# Machine-learning estimates for materials that may not exist (not first-principles results)

We ran ML-DFT (r2SCAN) on a neutral vacancy on the platinum sublattice in tetragonal ZnPt2Mg (I4/mmm) (Pt-rich) and found that its formation energy is 1.79 eV.

When a neutral vacancy on the gadolinium sublattice in tetragonal GdB2C2 (P4/mbm) (Gd-rich) is calculated with ML-DFT (r2SCAN), the formation energy is 3.39 eV.

We ran ML-r2SCAN+rVV10 on a neutral vacancy on the oxygen sublattice in triclinic C20H20F6O4PtS12 (P-1) (O-rich) and found that its formation energy is 2.10 eV.

We ran ML-r2SCAN+U on a neutral vacancy on the oxygen sublattice in monoclinic NiTi2O9P2 (C2) (O-rich) and found that its formation energy is 4.92 eV.

When a neutral vacancy on the lanthanum sublattice in infinite-layer NiLaO2 (La-rich) is calculated with ML-r2SCAN+U, the formation energy is 5.10 eV.

We ran ML-DFT (r2SCAN) on a neutral vacancy on the aluminum sublattice in rhombohedral Co3Al3Sb10 (R-3m) (Al-rich) and found that its formation energy is 1.34 eV.

When a neutral Co vacancy in Ti3Co2Ir (P-3m1) (Co-rich) is calculated with ML-DFT (r2SCAN), the formation energy is 1.35 eV.

When a neutral Te vacancy in Cd2ZnTe3 (Cc) (Te-rich) is calculated with ML-HSE06+D3, the formation energy is 2.78 eV.